Output of a DFT surrogate for materials that may not exist (not calculations)

- hexagonal Ru2Fe3Cr (#191): ML-r2SCAN intensity reflection coefficient at 650 nm 64.0 %